Neural-network predictions (not calculations)

Task: estimate the ML-DFT (r2SCAN) result for CeSc6Ge2 [P-62m, No. 189].
Answer: ε2^inter(2 eV) 16.7

Task: estimate the ML-DFT (r2SCAN) result for Ag6Ni10GaSbAs6 [P-6m2, No. 187].
Answer: ε2^inter(2 eV) 15.1